Output of a DFT surrogate for real and hypothetical materials (not calculations)

Sc5RhIn4 (space group P4/mmm) by ML-r2SCAN meta-GGA -> ε2 at 1 eV excluding the intraband (Drude) term 24.2
Ge9H15YO12 (space group Cc) by ML-r2SCAN+rVV10 -> longitudinal acoustic velocity 3.12 km/s
Sc12Ge3Te4S8 (space group Ibam) by ML-r2SCAN+rVV10 -> stiffness coefficient c44 42.0 GPa
YbIn2O4Cl (space group P4/mmm) by ML-r2SCAN and HSE06 -> electronic part of the polarisability (αel) 14.0 Å³ per formula unit
FeScTaO5 (space group P4/nmm) by ML-r2SCAN+U and PBEsol+U -> normal-incidence reflectance below the band gap 0.138
Sr3Au2Cr (space group P4/mmm) by ML-r2SCAN meta-GGA -> smallest principal Drude plasma energy ħω_p 2.69 eV
Y5Ge3 (space group Cmcm) by ML-r2SCAN meta-GGA -> stiffness coefficient c44 45.1 GPa
CsZnCdSbCl10 (space group C2221) by ML-r2SCAN+rVV10 shifted to the HSE06 gap -> RI at 589 nm 1.85
CuSn2Te (space group R3m) by ML-r2SCAN+rVV10 -> average sound velocity 1.83 km/s
Ca2Sr3Al9 (space group R-3m) by ML-r2SCAN meta-GGA -> stiffness coefficient c44 35.7 GPa
ordered ZnTe0.4Se0.2S0.4 (space group Pm) by ML-r2SCAN meta-GGA -> modulus of elasticity in tension 74 GPa
Ra3Zr5C4O21 (space group P-6m2) by ML-HSE06 hybrid DFT -> predicted Eg (direct) 5.16 eV